Machine-learning estimates, not calculations

Q: What does ML-predicted r²SCAN+rVV10 give for Pm-3m Ni3Ge(100) on P2/c InTaO4(110) (remark: this method failed a lab check: work of separation)?
A: The work per unit area to separate the interface into two free surfaces is 2 J/m².

Q: What does ML-predicted r²SCAN+rVV10 give for the TiGe2 (111)/Ti2O (10-10) interface?
A: The work per unit area to separate the interface into two free surfaces is 3.7 J/m².

Task: estimate the ML-predicted r²SCAN+rVV10 result for the Hf2S (10-12)/Y2Ge2O7 (001) interface (remark: this method failed a lab check: work of separation).
Answer: work per unit area to separate the interface into two free surfaces 2.2 J/m²

Task: estimate the ML-predicted r²SCAN+rVV10 result for the NbTe4 (110)/Ta5B6 (010) interface.
Answer: work per unit area to separate the interface into two free surfaces 1.8 J/m²